Properties predicted by machine learning for known or invented materials

amorphous Ga15Ge10Te53S22 | ML-r2SCAN+rVV10 (remark: a learned potential made the glass) | density: 4.9 g/cc